Output of a DFT surrogate for known or invented materials:

ML-r2SCAN meta-GGA gives TeSi2O6 (I4/mmm) a predicted band gap of 2.58 eV.